Estimates, from a fitted model

pretty sure the ML-estimated elastic constant C12 of YbSn₀.₆₃₇Ge₀.₂₇₃ is 40.4 GPa